# Approximate values from a learned model for possibly hypothetical materials (not simulated directly)

With ML-r2SCAN meta-GGA, we obtain for InTa$_2$N$_2$ in #139 a largest phonon band gap of 181 cm⁻¹.

Calculations on BaSm$_2$Si$_3$O$_{10}$ in #11 with ML-r2SCAN meta-GGA yield a largest phonon band gap of 147 cm⁻¹.

Calculations on Ba$_3$Ca$_3$Bi$_2$N$_2$ in #194 with ML-r2SCAN+rVV10 yield a largest phonon band gap of 24 cm⁻¹.

Calculations on PdTiBr6 in R-3 with ML-r2SCAN meta-GGA yield a largest phonon band gap of 31 cm⁻¹.

Calculations on Sr3UO6 in R-3 with ML-r2SCAN meta-GGA yield a largest phonon band gap of 54 cm⁻¹.

With ML-r2SCAN meta-GGA, we obtain for Sr$_4$Pd$_3$IrO$_{12}$ in #83 a largest phonon band gap of 31 cm⁻¹.

With ML-r2SCAN+rVV10, we obtain for Ra3Te2S in F-43m a largest phonon band gap of 18 cm⁻¹.

With ML-r2SCAN+U, we obtain for Sr$_3$Ga$_2$Sn$_3$B$_4$O$_{18}$ in #63 a largest phonon band gap of 115 cm⁻¹.

With ML-r2SCAN+rVV10, we obtain for Ba$_4$AgTe$_3$ in #216 a largest phonon band gap of 7 cm⁻¹.

With ML-r2SCAN meta-GGA, we obtain for Zn$_3$MgSe$_4$ in #121 a largest phonon band gap of 51 cm⁻¹.

Calculations on Ra$_2$NiTeO$_6$ in #87 with ML-r2SCAN+U yield a largest phonon band gap of 71 cm⁻¹.

With ML-r2SCAN meta-GGA, we obtain for BaGaH$_5$ in #33 a largest phonon band gap of 583 cm⁻¹.

With ML-r2SCAN meta-GGA, we obtain for TaIrSn in #131 a largest phonon band gap of 0 cm⁻¹.

Calculations on CaVO$_3$ in #2 with ML-r2SCAN+U yield a largest phonon band gap of 9 cm⁻¹.

With ML-r2SCAN meta-GGA, we obtain for CsNaLu$_2$Ge$_2$O$_8$ in #1 a largest phonon band gap of 154 cm⁻¹.

With ML-r2SCAN meta-GGA, we obtain for ScAsO$_4$ in #58 a largest phonon band gap of 146 cm⁻¹.

Calculations on BaSr$_7$Al$_8$Sb$_8$O$_{40}$ in #157 with ML-r2SCAN meta-GGA yield a largest phonon band gap of 12 cm⁻¹.

Calculations on ScGaO3 in Pbcn with ML-r2SCAN meta-GGA yield a largest phonon band gap of 4 cm⁻¹.

With ML-r2SCAN meta-GGA, we obtain for In$_3$AgAu$_2$ in #146 a largest phonon band gap of 4 cm⁻¹.

Calculations on Eu$_7$Cl$_2$F$_{12}$ in #174 with ML-r2SCAN meta-GGA yield a largest phonon band gap of 12 cm⁻¹.

Calculations on TiPtS$_4$ in #12 with ML-r2SCAN+rVV10 yield a largest phonon band gap of 5 cm⁻¹.

Calculations on B$_6$H$_6$N$_4$Al$_2$ in #14 with ML-r2SCAN+rVV10 yield a largest phonon band gap of 1301 cm⁻¹.

With ML-r2SCAN+rVV10, we obtain for SiTe3PCl3F16 in Pnma a largest phonon band gap of 149 cm⁻¹.

Calculations on MgZrO$_3$ in #62 with ML-r2SCAN meta-GGA yield a largest phonon band gap of 56 cm⁻¹.

With ML-r2SCAN meta-GGA, we obtain for HfGeGa$_2$ in #63 a largest phonon band gap of 0 cm⁻¹.

With ML-r2SCAN+rVV10, we obtain for K$_2$Mg$_4$AgAs$_3$P$_2$ in #63 a largest phonon band gap of 12 cm⁻¹.

With ML-r2SCAN meta-GGA, we obtain for Sr$_5$Ta$_4$O$_{15}$ in #164 a largest phonon band gap of 42 cm⁻¹.

With ML-r2SCAN meta-GGA, we obtain for LaInCu$_3$As$_3$ in #87 a largest phonon band gap of 7 cm⁻¹.

With ML-r2SCAN meta-GGA, we obtain for Cr$_6$Co$_7$ in #166 a largest phonon band gap of 0 cm⁻¹.

With ML-r2SCAN meta-GGA, we obtain for SrSbF$_7$ in #74 a largest phonon band gap of 95 cm⁻¹.

With ML-r2SCAN+U, we obtain for Al3FeCu4O8 in R-3m a largest phonon band gap of 0 cm⁻¹.

With ML-r2SCAN+rVV10, we obtain for Mg$_3$BeSe$_4$ in #215 a largest phonon band gap of 92 cm⁻¹.